formula  space group  theory  states at the Fermi level [per eV per atom]
Ca2La2YFe5  Pmn21  ML-r²SCAN  0.75
Y<sub>5</sub>Zn<sub>2</sub>Si  Cm  ML-r²SCAN  0.641
MgAl<sub>10</sub>Ga<sub>2</sub>  Fmmm  ML-r²SCAN  0.379
Gd<sub>2</sub>AgTl  Fm-3m  ML-r²SCAN  0.533
Zn<sub>4</sub>Al<sub>5</sub>  Cmmm  ML-r²SCAN  0.320
Sc<sub>6</sub>BiGe<sub>3</sub>As<sub>2</sub>  C2/m  ML-r²SCAN  0.227
Mg2CaZn6  P6/mmm  ML-r²SCAN  0.345
Sc<sub>4</sub>Ru<sub>5</sub>Si  P4/mmm  ML-r²SCAN  0.619